# Predictions of a model fitted to DFT for possibly hypothetical materials (not calculations)

ML-DFT (r2SCAN) run on NaCaVO4 [P212121, orthorhombic] finished: Debye temperature = 487 K